* Ag3LuSeS (No. 156): ML-r2SCAN + SOC conduction spin splitting 0.1 meV
* O5As4B4 (No. 12): ML-DFT (r2SCAN) mean sound speed 2.52 km/s
* ZnSe/In0.0625Al0.9375P on InP(001): ML-HSE06 + SOC predicted second layer's gap 1.58 eV
* Sn2Cd2SbP3 (No. 5): ML-r2SCAN+rVV10 vibrational free energy (50 K) 31.5 meV/atom
* FeNi14Ti (P4/mmm): ML-DFT (r2SCAN) resistivity times mean free path along best axis 9.3 ×10⁻¹⁶ Ω m²
* InSbSe3 (No. 62): ML-r2SCAN+rVV10 vibrational free energy (50 K) 21.3 meV/atom
* Hf2CoO5 (No. 36): ML-r2SCAN+U transverse sound speed 2.88 km/s
* ScHgNaF6 (No. 163): ML-DFT (r2SCAN) predicted band gap with spin-orbit coupling 3.87 eV
* Cs2RuBr2Cl4 (I4/mmm): ML-r2SCAN+rVV10 shifted to the HSE06 gap predicted onset above band gap 0.522 eV
* NbAg3Te2O2 (No. 35): ML-r2SCAN+rVV10 and r2SCAN hole polaron binding 19.2 meV
* LaY4 (No. 139): ML-DFT (r2SCAN) Young's modulus 56 GPa
* MoGd3O6Cl3 (No. 11): ML-r2SCAN+D4 volume 15.3 Å³ per atom
* SrPd2(111) covered by GaSe(0001) (P63/mmc): ML-r2SCAN+rVV10 shortest distance across 2.56 Å
* Ni15TiH4 (No. 12): ML-DFT (r2SCAN) Young's modulus 235 GPa
* Zn4OF6 (P42/nmc): ML-DFT (r2SCAN) predicted gap slope with log volume -3.64 eV
* Co4GeSb (No. 189): ML-DFT (r2SCAN) size of the spin polarisation at Fermi level 21.2 %